Surrogate-model predictions

{"compound": "monoclinic MoO2(100) covered by Ta5Ge3(101)", "method": "ML-predicted r2SCAN+rVV10", "interface separation energy [J/m^2]": 2.58}
{"compound": "BeTe(110) covered by CdSnP2(110)", "method": "ML-predicted r2SCAN+rVV10", "interface separation energy [J/m^2]": 1.41}
{"compound": "Pm-3m SrHg(111) on Fm-3m Al(110)", "method": "ML-predicted r2SCAN+rVV10", "interface separation energy [J/m^2]": 1.41}
{"compound": "GaAs(111)B covered by Nb2GaC(0001)", "method": "ML-predicted r2SCAN+rVV10", "remark": "this method failed a lab check: work of separation", "interface separation energy [J/m^2]": 3.67}
{"compound": "KN3(100) covered by Na(111)", "method": "ML-predicted r2SCAN+rVV10", "remark": "this method failed a lab check: work of separation", "interface separation energy [J/m^2]": 0.35}
{"compound": "SnO2(100) covered by Ti3B4(001)", "method": "ML-predicted r2SCAN+rVV10", "remark": "this method failed a lab check: work of separation", "interface separation energy [J/m^2]": 3.79}
{"compound": "cubic GaN(100) covered by PbTe(100)", "method": "ML-predicted r2SCAN+rVV10", "interface separation energy [J/m^2]": 2.06}
{"compound": "SrTa2O6(101) covered by LaCu2(0001)", "method": "ML-predicted r2SCAN+rVV10", "remark": "this method failed a lab check: work of separation", "interface separation energy [J/m^2]": 1.01}
{"compound": "tetragonal YSi2(103) covered by YH2(111)", "method": "ML-predicted r2SCAN+rVV10", "interface separation energy [J/m^2]": 1.46}
{"compound": "Fd-3m LiZn(110) on Pm-3m LiTl(100)", "method": "ML-predicted r2SCAN+rVV10", "interface separation energy [J/m^2]": 1.41}
{"compound": "CuGaO2(01-12) covered by FeCo(110)", "method": "ML-predicted r2SCAN+rVV10", "remark": "this method failed a lab check: work of separation", "interface separation energy [J/m^2]": 1.83}
{"compound": "In4Se3(010) covered by TbTe(100)", "method": "ML-predicted r2SCAN+rVV10", "remark": "this method failed a lab check: work of separation", "interface separation energy [J/m^2]": 0.41}
{"compound": "MnPt(101) covered by NbTe2(10-1)", "method": "ML-predicted r2SCAN+rVV10", "interface separation energy [J/m^2]": 1.16}
{"compound": "P63/mmc Ti2GaN(0001) on Im-3m Nb(111)", "method": "ML-predicted r2SCAN+rVV10", "interface separation energy [J/m^2]": 4.01}
{"compound": "CuZn(110) on a VB(101) (CrB type) substrate", "method": "ML-predicted r2SCAN+rVV10", "remark": "this method has passed no lab check, and failed one on pairs that react", "work of interfacial separation per unit area [J/m^2]": 3.22}
{"compound": "Fm-3m CoSi2(110) on Fm-3m Rb2O(110)", "method": "ML-predicted r2SCAN+rVV10", "remark": "this method failed a lab check: work of separation", "interface separation energy [J/m^2]": 1.05}